Surrogate-model predictions

According to surrogate HSE06, a complex of Ca at a Be site and Li at a Be site in wurtzite BeO (remark: shallow levels aren't counted) has a location of ε(-1/-3) above the valence band edge of 9.53 eV.
According to estimated HSE06, Sr substituting for La beside a P atom occupying an O site in hexagonal La2O3 (remark: shallow levels aren't counted) has a transition level for -1/-2 relative to the VBM of 2.94 eV.
At the surrogate HSE06 level, As on N's site next to Li on Al's site in 2H-AlN (remark: shallow levels aren't counted) shows a ε(+1/0) − E_V of 1.93 eV.
According to ML-estimated HSE06, Mo on Zn's site next to O on Te's site in zinc-blende ZnTe (remark: shallow levels aren't counted) has a ε(+1/0) − E_V of 0.6 eV.
According to ML-estimated HSE06, Ga on Si's site next to Mn on Si's site in SiGe, ordered as zinc blende (the real alloy is random) (remark: shallow levels aren't counted) has a transition level above valence band (0/-1) of 0.37 eV.
At the surrogate HSE06 level, the As_Hf substitutional defect immediately neighbouring the F_i defect in m-HfO2 (remark: shallow levels aren't counted) shows a ε(-2/-4) above the valence band maximum of 5.05 eV.
At the estimated HSE06 level, W substituting for Al paired with one Si atom in place of a host Al atom at nearest-neighbour distance in α-Al2O3 (remark: shallow levels aren't counted) shows a (-1/-2) level measured from the valence band maximum of 6.99 eV.
At the ML-estimated HSE06 level, Pt on Si's site next to interstitial Co in silicon (remark: shallow levels aren't counted) shows a +1/0 thermodynamic level (from VBM) of 0.48 eV.
According to surrogate HSE06, the As_S-Hf_Mo pair in molybdenite (MoS2) [P63/mmc] (remark: shallow levels aren't counted) has an energy of the -2/-3 transition above the valence band top of 1.36 eV.
At the ML-predicted HSE06 level, Zn in place of one Zr atom paired with a Li_i interstitial in monoclinic ZrO2 [P21/c] (remark: shallow levels aren't counted) shows a +2/+1 ionization level above the VBM of 0.27 eV.
At the ML-predicted HSE06 level, molybdenum substituting for gallium beside a fluorine atom occupying a phosphorus site in zinc-blende GaP (remark: shallow levels aren't counted) shows a transition level above valence band (+2/+1) of 0.5 eV.
At the surrogate HSE06 level, the Zn monovacancy with Ca at a site normally held by Zn as its nearest neighbour in B4 ZnO (remark: shallow levels aren't counted) shows a E(-1/-2) − E_VBM of 1.2 eV.